Q: What does ML-r²SCAN, quasi-harmonic to first order give for Ga4Zn in I4/m?
A: The mean linear thermal expansion coefficient at room temperature from r2SCAN is 25.8 ppm/°C.

Q: What does ML-HSE06 hybrid DFT give for Al6B5O15Cl3(10-10) surface in P63/m (from the bulk band edges)?
A: The ionization potential is 9.40 eV.

Q: What does ML-r²SCAN+rVV10 with HSE06 band edges give for Rh(001) in contact with Ca-terminated CaSnO3(010)?
A: The n-type Schottky barrier is 0.85 eV.

Task: estimate the ML-r2SCAN meta-GGA result for Ga4Pd in P-421c.
Answer: formation energy from the elements -0.23 eV/atom

Task: estimate the ML-r2SCAN meta-GGA result for HfNi2Si2 deposited on GaP(110).
Answer: interface energy per unit area 1.07 J/m2

Q: What does ML-r²SCAN on a learned potential's paths give for La vacancy hopping in LaSrLiO3 in P-1 (ion charge: 2, path: the easiest)?
A: The migration energy barrier is 2.20 eV.

Task: estimate the ML-r2SCAN meta-GGA result for Ni7Ga3O15 in Pmmn.
Answer: shear modulus G 78 GPa

Task: estimate the ML-HSE06 hybrid DFT result for Sc2YRb3Te6 in Cm.
Answer: estimated band gap 1.68 eV